Estimates for ideal, clean interfaces

surrogate r²SCAN+rVV10 gives I41/amd TiO2(112) covered by Pm-3m PdCu3(100) (remark: this method failed a lab check: work of separation) a work of separation of 0.97 J/m².